Machine-learning estimates, not calculations

TiN(001)/shcherbinaite-type V$_{2}$O$_{5}$(001) interface / ML-r2SCAN+rVV10 (remark: this method failed a lab check: a work of adhesion's change between two substrates) / work of separation 1.27 J/m²
Pnnm NiSb2(110) on P-421m BaTe3(001) / ML-r2SCAN+rVV10 (remark: this method failed a lab check: work of separation) / work of separation 0.82 J/m²
R32 Ni3Se2(10-11) on F-43m GaSb(100) / ML-r2SCAN+rVV10 (remark: this method failed a lab check: work of separation) / work of separation 1.28 J/m²
FeRh(100) on top of MnPt(110) / ML-r2SCAN+rVV10 / work of separation 3.78 J/m²
I41/amd YSi2(001) on I-42d MgGeP2(110) / ML-r2SCAN+rVV10 (remark: this method failed a lab check: work of separation) / work of separation 1.17 J/m²
RuAl(110) on top of LaB$_{6}$(111) / ML-r2SCAN+rVV10 / work of separation 2.73 J/m²
P4/nmm PaAs2(001) on P-3m1 Ba3MgNb2O9(01-11) / ML-r2SCAN+rVV10 (remark: this method failed a lab check: work of separation) / work of separation 1.34 J/m²
monoclinic ZnSiO₃(100)/orthorhombic LaCrO₃(110) stack / ML-r2SCAN+rVV10 / work of separation 1.8 J/m²